# Neural-network predictions for known or invented materials

formula, space group, method, cohesive energy [eV per atom]
CuLaPS2Sb2Se2, #7, ML-r²SCAN, 3.82
Cl6I5Sb, #2, ML-r2SCAN+rVV10, 2.02
Br4HgKTl, #11, ML-r2SCAN+rVV10, 2.49
Ce2GeO8Pb, #121, ML-r²SCAN, 5.60
CoGdP2, #123, ML-r²SCAN, 4.82
InAsO3, P21/m, ML-r2SCAN+rVV10, 4.42
CaCrRh4Sb2, #123, ML-r²SCAN, 4.57
AuGa, #47, ML-r²SCAN, 3.30
FeNbSi2Zr2, #189, ML-r²SCAN, 5.98
AgBiOTe, #129, ML-r2SCAN+rVV10, 3.36
OPtSc2, #225, ML-r²SCAN, 6.26
K2RbCu9S6, R3m, ML-r²SCAN, 3.63